A fitted model's guesses for real and hypothetical materials (not first-principles results).

When Sr2Ni3ZnAs4 (Pm, monoclinic) is calculated with ML-DFT-r2SCAN, the 400–700 nm absorption cross section per volume of a sphere in water in the small-particle limit is 20.5 μm²/μm³.
When ZrPd4Te2 (C2/m, monoclinic) is calculated with ML-DFT-r2SCAN, the DOS at EF with SOC is 0.405 per eV per atom.
When Cr3Fe2N (P4132, cubic) is calculated with ML-DFT-r2SCAN, the absorptive part ε2 of the complex permittivity for 633 nm light is 27.3.
We ran ML-DFT-r2SCAN on Hf3Fe5Al19 (Cmcm, orthorhombic) and found that its energy gain of the FM state over the most stable alternative spin configuration is -8 meV per magnetic atom.